ML-r²SCAN gives a neutral missing Cu atom in Tm2Zn3Ga3Cu2 in P4/mnc (μ_Cu at the Cu-rich limit) an energy of formation of 0.92 eV. ML-r²SCAN gives a neutral missing Ge atom in VGe2Ir in P6222 (μ_Ge at the Ge-rich limit) an energy of formation of 1.11 eV. ML-r2SCAN+rVV10 predicts that a neutral missing N atom in GaC3N5 in P21/c (μ_N at the N-rich limit) has an energy of formation of 1.58 eV. ML-r²SCAN predicts that a neutral Co vacancy in Cr4Co4Ni4GeSi3 in P4mm (Co-rich) has an energy of formation of 0.65 eV. ML-r²SCAN gives a neutral missing Ru atom in Ag2RuO3 in P21/m (μ_Ru at the Ru-rich limit) an energy of formation of 3.02 eV. ML-r2SCAN+rVV10 predicts that a neutral Hf vacancy in Ba2HfTe4 in P21/m (Hf-rich) has an energy of formation of 4.43 eV. ML-r²SCAN predicts that a neutral Y vacancy in YAg2Sc in Fm-3m (Y-rich) has an energy of formation of 1.92 eV. ML-r²SCAN gives a neutral missing Zr atom in Mn2Zr3Cu2 in Cmmm (μ_Zr at the Zr-rich limit) an energy of formation of 2.45 eV. ML-r²SCAN gives a neutral missing Se atom in Sc8Bi3SbSe3 in C2/m (μ_Se at the Se-rich limit) an energy of formation of 4.51 eV. ML-r²SCAN gives a neutral missing O atom in CdZn3O4 in P3m1 (μ_O at the O-rich limit) an energy of formation of 2.47 eV. ML-r²SCAN gives a neutral missing O atom in Ti4Re2O in Fd-3m (μ_O at the O-rich limit) an energy of formation of 6.12 eV. ML-r²SCAN gives a neutral missing O atom in Ba2FeOsO6 in I4/m (μ_O at the O-rich limit) an energy of formation of 4.16 eV. ML-r²SCAN gives a neutral missing Re atom in hexagonal URe2 (μ_Re at the Re-rich limit) an energy of formation of 2.70 eV. ML-r²SCAN gives a neutral missing Ge atom in SrPd5Ge2 in Immm (μ_Ge at the Ge-rich limit) an energy of formation of 2.11 eV. ML-HSE gives a neutral missing Te atom in Mg2CdZnTe4 in I-42m (μ_Te at the Te-rich limit) an energy of formation of 3.30 eV. ML-r²SCAN predicts that a neutral In vacancy in ZnInGaO4 in Cm (In-rich) has an energy of formation of 8.86 eV.